{"compound": "tetragonal GaHg₂AgS₄", "space_group": "I4̄2m", "method": "ML-r2SCAN meta-GGA", "centre of the most intense infrared absorption band [cm-1]": 267}
{"compound": "orthorhombic CuSrGeSe₄", "space_group": "Ama2", "method": "ML-r2SCAN+rVV10 and r2SCAN", "total intensity of the IR-active modes [km/mol]": 1035}
{"compound": "tetragonal Pt₆NbSc", "space_group": "P4/mmm", "method": "ML-r2SCAN meta-GGA", "stiffness coefficient c66 [GPa]": 136.2}
{"compound": "monoclinic Hg₃ScZr₂Hf₄N₁₁", "space_group": "Cc", "system": "300 K", "method": "ML-r2SCAN meta-GGA", "median group velocity v_g of the heat carriers [km s⁻¹]": 2.28}